Sr3Cr6Ag9SnAu9S28 (space group Cc), Au vacancy
functional: an ML model of the study of a defect (r2SCAN, against HSE06's band edges)
remark: further charges may be stable
ΔE_f of the defect at midgap under optimal growth conditions for its formation: 0.32 eV

Al1 As1 Be1 Te1 (space group R3m, #160), point defect F_i
functional: an ML model of the study of a defect (r2SCAN, against HSE06's band edges)
remark: further charges may be stable
ΔE_f of the defect at midgap under optimal growth conditions for its formation: 1.88 eV

Hf2Mg4ZrSnO12 (space group P-1), Al on Mg's site, in the growth that favours it most
functional: ML-r2SCAN with HSE06 band edges
remark: further charges may be stable
defect formation energy with E_F halfway between the VBM and CBM: 0.16 eV

Al1 C1 Li1 (space group Pnma, #62), point defect B_C, at the defect's most favorable μ limit
functional: ML-r2SCAN with HSE06 band edges
remark: further charges may be stable
defect formation energy with E_F halfway between the VBM and CBM: 1.35 eV

rocksalt beryllium sulfide, point defect V_S, at the defect's most favorable μ limit
functional: ML-r2SCAN with HSE06 band edges
remark: further charges may be stable
defect formation energy with E_F halfway between the VBM and CBM: 1.22 eV

YRuO3·H2O (space group Pnma), H vacancy, in the growth that favours it most
functional: ML-r2SCAN+rVV10 with HSE06 band edges
remark: further charges may be stable
defect formation energy with E_F halfway between the VBM and CBM: 0.63 eV

Ag1 Ba1 Sb1 (space group P63/mmc, #194), point defect N_Sb, at the defect's most favorable μ limit
functional: ML-r2SCAN+rVV10 with HSE06 band edges
remark: further charges may be stable
defect formation energy with E_F halfway between the VBM and CBM: 2.79 eV

In4 Se9 Zn3 (space group C2, #5), point defect As_Se
functional: an ML model of the study of a defect (r2SCAN+rVV10, against HSE06's band edges)
remark: further charges may be stable
ΔE_f of the defect at midgap under optimal growth conditions for its formation: 0.99 eV